Surrogate-model predictions

surrogate HSE06 run on α-quartz SiO2 (P3221), Se on O's site next to interstitial O finished: binding energy Eb (isolated defects minus complex) for (Se_O-O_i)^2- formed from Se_O^0 + O_i^2- = 0.88 eV